Approximate values: calculated results with some random noise added.

For reference, the approximate r²SCAN+rVV10 with HSE06 band edges conduction-band edge of RbSmO2 above that of BaMoO4 for RbSmO2(10-14) (R-3m) grown on BaMoO4(112) (I41/a) (remark: 4f levels left out) is about 0.95 eV.
For SnO(001) (P4/nmm) grown on BaO2(001) (I4/mmm), the conduction-band edge of SnO above that of BaO2 at the approximate r²SCAN+rVV10 with HSE06 band edges level of theory is about -0.35 eV.
Q: What is the approximate r²SCAN+rVV10 with HSE06 band edges conduction-band edge of Mg2Si above that of PbSe for Mg2Si(111) (Fm-3m) grown on PbSe(111) (Fm-3m)? A: 0.25 eV.
System: Mg2Sn(111) (Fm-3m) grown on InSe(0001) (R3m); functional: approximate r²SCAN+rVV10 with HSE06 band edges; conduction-band edge of Mg2Sn above that of InSe: -0.13 eV.
The approximate r²SCAN+rVV10 with HSE06 band edges data give the conduction-band edge of Si3Ge above that of VFeSb for Si3Ge(112) (P-4m2) [diamond structure (110)] grown on VFeSb(110) (F-43m) as about -1.0 eV.
In the approximate r²SCAN+rVV10 with HSE06 band edges description of SnO2(110) (P42/mnm) grown on GeO2(100) (P42/mnm), the conduction-band edge of SnO2 above that of GeO2 is about -1.03 eV.
According to approximate r²SCAN+rVV10 with HSE06 band edges, the conduction-band edge of ThNiSn above that of Ca2Ge for F-43m ThNiSn(100) on Pnma Ca2Ge(100) equals about -0.3 eV.
With exchange and correlation described by approximate r²SCAN+rVV10 with HSE06 band edges, the conduction-band edge of GaAs above that of MgAl2O4 for GaAs(110) (F-43m) grown on MgAl2O4(110) (Fd-3m) is about -1.82 eV.
Result for Ca2AsI(10-14) (R-3m) grown on AlO2H(100) (Pnma), approximate r²SCAN+rVV10 with HSE06 band edges level, conduction-band edge of Ca2AsI above that of AlO2H: -1.75 eV.
